Learned estimates of DFT results (not simulated directly):

Calculations on melt-quenched amorphous silicon aluminum barium oxynitride (Al/(Si+Al+Ba) = 0.19, Ba/(Si+Al+Ba) = 0.11, N/(N+O) = 0.34) with ML-r2SCAN+rVV10 (remark: a learned potential made the glass) yield a mass per unit volume of 3.12 g/cm3.

With ML-r2SCAN+rVV10, we obtain for melt-quenched amorphous Sn0.08Ge0.48Te0.44 (remark: a learned potential made the glass) a mass per unit volume of 5.61 g/cm3.

Calculations on amorphous Ge24Sb8Se68 with ML-r2SCAN+rVV10 (remark: a learned potential made the glass) yield a mass per unit volume of 4.33 g/cm3.

Calculations on melt-quenched amorphous zirconium yttrium oxynitride (Y/(Zr+Y) = 0.04, N/(N+O) = 0.35) with ML-r2SCAN+rVV10 (remark: a learned potential made the glass) yield a mass per unit volume of 5.56 g/cm3.

With ML-r2SCAN+rVV10, we obtain for amorphous Si71In29 oxide (remark: a learned potential made the glass) a mass per unit volume of 3.43 g/cm3.

With ML-r2SCAN+rVV10, we obtain for melt-quenched amorphous Ca0.5Si0.35Ti0.15O1.5 (remark: a learned potential made the glass) a mass per unit volume of 2.97 g/cm3.

With ML-r2SCAN, we obtain for a-Ni0.44Fe0.25Co0.14B0.17 (remark: a learned potential made the glass) a mass per unit volume of 8.14 g/cm3.

Calculations on melt-quenched amorphous Ga0.51In0.49Ox with ML-r2SCAN+rVV10 (remark: a learned potential made the glass) yield a mass per unit volume of 6.12 g/cm3.

Calculations on amorphous Sb37Si63 with ML-r2SCAN+rVV10 (remark: a learned potential made the glass) yield a mass per unit volume of 4.33 g/cm3.

Calculations on melt-quenched amorphous Ti0.92Sn0.08O2 with ML-r2SCAN+rVV10 (remark: a learned potential made the glass) yield a mass per unit volume of 4.16 g/cm3.

Calculations on melt-quenched amorphous Zr0.64Si0.23W0.13O2.13 with ML-r2SCAN+rVV10 (remark: a learned potential made the glass) yield a mass per unit volume of 4.92 g/cm3.

With ML-r2SCAN, we obtain for amorphous Zr48Si36P16 (remark: a learned potential made the glass) a mass per unit volume of 5.35 g/cm3.